## Cu host with Tc solute at T = 850 K
ML-DFT-r2SCAN results
free energy of grain boundary segregation: -0.29 eV